# A fitted model's guesses for real and hypothetical materials (not first-principles results)

an ML model of the study of a defect (r²SCAN, against HSE06's band edges) predicts that vanadium replacing sulfur in magnesium sulphide (MgS) (P6₃/mmc) (remark: further charges may be stable) has a defect formation enthalpy at mid-gap EF under the growth conditions most favourable to the defect of 2.58 eV.